A fitted model's guesses (not calculations)

Crystal	Symmetry	System	Method	Remark	Result
CaCrO4 (110) on a MgCN2 (01-12) substrate	-	-	ML-r2SCAN+rVV10 with HSE06 band edges	-	E_c(film) - E_c(substrate) -3.69 eV
Pd (110)/Pb3O4 (100)	-	-	ML-r2SCAN+rVV10 with HSE06 band edges	this method failed a lab check	hole injection barrier 1.50 eV
orthorhombic Y3NiGe3	Imm2, no. 44	-	ML-r2SCAN meta-GGA	-	single-crystal elastic constant C13 45 GPa
pyrochlore La2Sn2O7	-	Ag(La)	ML-r2SCAN, against HSE06's band edges	-	min(E_T − E_V, E_C − E_T) for the deepest defect level 1.95 eV
tetragonal Al2SiSe	I-42d, no. 122	-	ML-r2SCAN shifted to the HSE06 gap	-	Δn (long-wavelength limit) 0.039
amorphous As40Te49Se11	-	-	ML-r2SCAN+rVV10	a learned potential made the glass	mean coordination 2.5
tetragonal Cu4Rh3Au	P4/mmm, no. 123	-	ML-r2SCAN meta-GGA	-	interband ε_2 at 5 eV 5.13
orthorhombic In12As3NF24	Imm2, no. 44	-	ML-r2SCAN meta-GGA	-	arithmetic mean of the phonon frequencies 228 cm⁻¹